Estimates, from a fitted model

ML-estimated band gap energy [eV]
Cs4CuBi2Cl10.2Br1.8, 1.98
GaCo2BiS5, 1.06
Sr4N8Ge15, 1.25
V5.1P0.9O13, 1.35
Ho2HfSe5, 0.81
Hg(ScS2)2, 1.68
MoS3, 1.55
MnHgO2, 2.08